Rough figures, taken from calculations and perturbed at random

compound  space group  case  method  remark  result
HfZrO4  Pc  Al on Hf's site next to C on O's site, an ordered alloy  approximate HSE06  -  pair binding energy at total charge -3 0.25 eV
wurtzite GaN  P63mc  missing Ga atom beside substitutional Zn on the Ga sublattice  approximate HSE06  Zn_Ga–v_Ga can rearrange into a lower defect  binding energy of the -1 complex -0.25 eV
monoclinic HfO2  -  Si on Hf's site next to Ti on Hf's site  approximate HSE06  some electrons of Si_Hf–Ti_Hf(-3) may be the host's own; some electrons of Si_Hf(-2) may be the host's own  complex binding energy for total charge -3 -0.11 eV